Machine-learning estimates, not calculations

beta-Ga2O3 [C2/m], Li at a site normally held by Ga paired with the O_i defect at nearest-neighbour distance by ML-estimated HSE06 -> pair binding energy for a Fermi level at the host's own trapped hole's level 1.68 eV
C [Fd-3m], vacancy of C next to interstitial Co by ML-estimated HSE06 -> neutral-state association energy 7.16 eV
silicon, Ag_Si-Li_i pair by ML-predicted HSE06 -> binding energy with the Fermi level at the conduction band's bottom 1.22 eV
monoclinic HfO2, first-neighbour pair formed by one Al atom in place of a host Hf atom and Lu at a site normally held by Hf by ML-estimated HSE06 -> charge-conserving binding energy for Al_Hf(0) + Lu_Hf(0) → Al_Hf–Lu_Hf(0) 1.52 eV